Output of a DFT surrogate for real and hypothetical materials:

When Fd-3m ZnAl2O4(111) on P-4m2 AlInAs2(001) [zincblende (100)] is calculated with ML-r²SCAN+rVV10, the interface dipole barrier is -1.4 eV. We ran ML-r²SCAN+rVV10 on the P6_3/mmc MnAs(10-10)/F-43m AlSb(110) interface and found that its interface dipole barrier is 0.4 eV.